Read every value below as a machine-learned estimate of what the stated method would give, not as a calculation or measurement. Some random noise has been added.

The ML-predicted r2SCAN+rVV10 relaxed work of separation (impurity left on the energetically preferred surface) for the Rh(001)-on-fluorite-type CaF2(111) interface carrying an amount of Al equivalent to 0.27 ML (remark: this method failed a lab check: a work of adhesion's change between two substrates) is 0.9 J/m2.
The table lists the ML-predicted r2SCAN relaxed film-substrate work of separation for Cr(110) on Y2O3(110) (bixbyite structure) with a sheet density of 7.6e14 F atoms per cm² trapped beneath the film (remark: not checked against measurements) as about 1.02 J/m².
Property: impurity-modified work of separation; system: the Co(0001)/HfO2(111) (baddeleyite structure) boundary decorated with an amount of Mg equivalent to 0.44 ML (remark: this method failed a lab check: a work of adhesion's change between two substrates); ML-predicted r2SCAN+rVV10 value: 1.15 J/m2.
With ML-predicted r2SCAN+rVV10, the relaxed work of separation (cost per unit area of detaching the film, with the impurity on the more favourable face) for a layer of Pt(001) on a substrate of ZnO(10-10) (wurtzite structure) with Zr at 8.4 atoms per nm² sandwiched between them (remark: this method failed a lab check: a work of adhesion's change between two substrates) is 2.57 J/m2.
ML-predicted r2SCAN predicts the relaxed separation work (lower of the values for leaving the impurity on the film or on the substrate) for the TiN(001)/B-type pentoxide-type Nb2O5(111) boundary decorated with S at 0.23 monolayer coverage (remark: not checked against measurements) to be 0.34 J/m².
Checked the ML-predicted r2SCAN relaxed separation energy per unit area for a layer of Cu(111) on a substrate of rhombohedral MoB2-type MoB2(10-14) with Cl impurities at 5.7e14 cm⁻² sandwiched between them (remark: not checked against measurements) and got 0.3 J/m².
With the ML-predicted r2SCAN+rVV10 functional, the relaxed separation work (lower of the values for leaving the impurity on the film or on the substrate) for Na(110)/B-ended MoB2(0001) (rhombohedral MoB2 structure) with F at a coverage of 1/3 ML between film and substrate (remark: this method has passed no lab check, and failed one on pairs that react) works out to 2.1 J/m2.
At the ML-predicted r2SCAN level, the interfacial work of separation (both surfaces relaxed, impurity retained by the one that binds it more strongly) for the TiN(001)/ZnTiO3(10-14) (ilmenite structure) stack with N at a dose of 1.1e15 cm^-2 between the layers (remark: not checked against measurements) is 0.1 J/m2.
Result for the NiAl(110)-on-Hf-ended orthorhombic perovskite-type SrHfO3(101) interface carrying 1.1e15 N atoms per square centimetre (remark: this method failed a lab check: a work of adhesion's change between two substrates), ML-predicted r2SCAN+rVV10 level, interfacial work of separation: 1.63 J/m².
ML-predicted r2SCAN+rVV10 relaxed adhesion energy (work per area to split the interface, minimized over which surface keeps the impurity) for a film of NiAl(110) on rutile-type MgF2(100) with Cr at an areal density of 10.7 nm^-2 at the interface (remark: this method failed a lab check: a work of adhesion's change between two substrates): about 0.7 J/m².
In the case of the Au(111)/IrO2(110) (rutile structure) stack with Mg at 0.87 monolayer coverage between the layers (remark: not checked against measurements), the work of separation from ML-predicted r2SCAN is about 2.33 J/m2.
